A fitted model's guesses for real and hypothetical materials:

TaFeCo4 in Imm2 was studied in ML-DFT (r2SCAN) (remark: probably metallic, and in good metals electrons carry most of the heat), where its minimum lattice thermal conductivity κ_min equals 1.20 W/m·K.
Within ML-DFT (r2SCAN), Ca3AgSn2 in P4/mmm (remark: probably metallic, and in good metals electrons carry most of the heat) is found to have a minimum lattice thermal conductivity κ_min of 0.516 W/m·K.
MgAg4Ru in C2/m was studied in ML-DFT (r2SCAN) (remark: probably metallic, and in good metals electrons carry most of the heat), where its minimum lattice thermal conductivity κ_min equals 0.699 W/m·K.
Zn3Co4N5 in I-4m2 was studied in ML-DFT (r2SCAN) (remark: probably metallic, and in good metals electrons carry most of the heat), where its minimum lattice thermal conductivity κ_min equals 1.32 W/m·K.
Within ML-DFT (r2SCAN), Sc4Al3In2 in P-3m1 (remark: probably metallic, and in good metals electrons carry most of the heat) is found to have a minimum lattice thermal conductivity κ_min of 0.87 W/m·K.
KUO2(AsO4) in P-1 was studied in ML-DFT (r2SCAN), where its minimum lattice thermal conductivity κ_min equals 0.597 W/m·K.
Within ML-DFT (r2SCAN), Mn2N (dimanganese nitride) in C2/m (remark: probably metallic, and in good metals electrons carry most of the heat) is found to have a minimum lattice thermal conductivity κ_min of 1.55 W/m·K.
Nb2W2Mn in C2/m was studied in ML-DFT (r2SCAN) (remark: probably metallic, and in good metals electrons carry most of the heat), where its minimum lattice thermal conductivity κ_min equals 0.88 W/m·K.
Within ML-DFT (r2SCAN), La2PtSn3Al4 in P-4m2 (remark: probably metallic, and in good metals electrons carry most of the heat) is found to have a minimum lattice thermal conductivity κ_min of 0.533 W/m·K.
BaGa5 in P6/mmm was studied in ML-DFT (r2SCAN) (remark: probably metallic, and in good metals electrons carry most of the heat), where its minimum lattice thermal conductivity κ_min equals 0.525 W/m·K.
Zr2VGe in P4/mmm was studied in ML-DFT (r2SCAN) (remark: probably metallic, and in good metals electrons carry most of the heat), where its minimum lattice thermal conductivity κ_min equals 0.85 W/m·K.
Within ML-DFT (r2SCAN), MgAu2In in Fm-3m (remark: probably metallic, and in good metals electrons carry most of the heat) is found to have a minimum lattice thermal conductivity κ_min of 0.444 W/m·K.
Within ML-DFT (r2SCAN), La4Ir in I41/amd (remark: probably metallic, and in good metals electrons carry most of the heat) is found to have a minimum lattice thermal conductivity κ_min of 0.299 W/m·K.
Tl4GeTe3 in I4/mcm was studied in ML-r2SCAN+rVV10 (remark: probably metallic, and in good metals electrons carry most of the heat), where its minimum lattice thermal conductivity κ_min equals 0.308 W/m·K.
Within ML-DFT (r2SCAN), BaMgPd2 in P63/mmc (remark: probably metallic, and in good metals electrons carry most of the heat) is found to have a minimum lattice thermal conductivity κ_min of 0.467 W/m·K.
BaSrV2Te2 in P4mm was studied in ML-DFT (r2SCAN) (remark: probably metallic, and in good metals electrons carry most of the heat), where its minimum lattice thermal conductivity κ_min equals 0.417 W/m·K.
Sr6Mg5Al in Cmmm was studied in ML-DFT (r2SCAN) (remark: probably metallic, and in good metals electrons carry most of the heat), where its minimum lattice thermal conductivity κ_min equals 0.439 W/m·K.
Within ML-DFT (r2SCAN), In3Co in Cmcm (remark: probably metallic, and in good metals electrons carry most of the heat) is found to have a minimum lattice thermal conductivity κ_min of 0.553 W/m·K.
Within ML-DFT (r2SCAN), SrInAsO in P63mc is found to have a minimum lattice thermal conductivity κ_min of 0.624 W/m·K.
Ti4NiCu in Cmmm was studied in ML-DFT (r2SCAN) (remark: probably metallic, and in good metals electrons carry most of the heat), where its minimum lattice thermal conductivity κ_min equals 1.15 W/m·K.
Y2RhPt3Ge4 in P-4m2 was studied in ML-DFT (r2SCAN) (remark: probably metallic, and in good metals electrons carry most of the heat), where its minimum lattice thermal conductivity κ_min equals 0.676 W/m·K.
Ti4Co3Ir in Pmmm was studied in ML-DFT (r2SCAN) (remark: probably metallic, and in good metals electrons carry most of the heat), where its minimum lattice thermal conductivity κ_min equals 1.21 W/m·K.
Na5H7Se4O18 in P-1 was studied in ML-DFT (r2SCAN), where its minimum lattice thermal conductivity κ_min equals 0.95 W/m·K.
La4Ga2Fe2CoO13 in Pnma was studied in ML-DFT (r2SCAN), where its minimum lattice thermal conductivity κ_min equals 1.40 W/m·K.
Within ML-DFT (r2SCAN), BaV3Co2SiSnAs3 in P-3m1 (remark: probably metallic, and in good metals electrons carry most of the heat) is found to have a minimum lattice thermal conductivity κ_min of 0.84 W/m·K.
Ce3Si7PtRh3 in Cmmm was studied in ML-DFT (r2SCAN) (remark: probably metallic, and in good metals electrons carry most of the heat), where its minimum lattice thermal conductivity κ_min equals 0.94 W/m·K.
Ni2SiO4 in Pnma was studied in ML-r2SCAN+U, where its minimum lattice thermal conductivity κ_min equals 1.85 W/m·K.
K4VO4(OH) in Pnma was studied in ML-DFT (r2SCAN), where its minimum lattice thermal conductivity κ_min equals 0.85 W/m·K.
MgNi2 in P63/mmc was studied in ML-DFT (r2SCAN) (remark: probably metallic, and in good metals electrons carry most of the heat), where its minimum lattice thermal conductivity κ_min equals 1.27 W/m·K.
Within ML-DFT (r2SCAN), Ca3La9Mg4In13Ag5 in P63/mmc (remark: probably metallic, and in good metals electrons carry most of the heat) is found to have a minimum lattice thermal conductivity κ_min of 0.497 W/m·K.
Within ML-r2SCAN+rVV10, In10Ga5Se9S6 in C2/m is found to have a minimum lattice thermal conductivity κ_min of 0.458 W/m·K.
Within ML-r2SCAN+rVV10, BaCsGeF in P4/nmm (remark: probably metallic, and in good metals electrons carry most of the heat) is found to have a minimum lattice thermal conductivity κ_min of 0.325 W/m·K.